Surrogate-model predictions

Crystal; Method; Remark; Work of separation [J/m^2]
fcc gold(111)/rhombohedral MgPSe3(0001) interface; ML-predicted r²SCAN+rVV10; this method failed a lab check: work of separation; 0.5
cubic zirconia(111)/rhombohedral RbLuSe2(11-20) interface; ML-predicted r²SCAN+rVV10; -; 0.84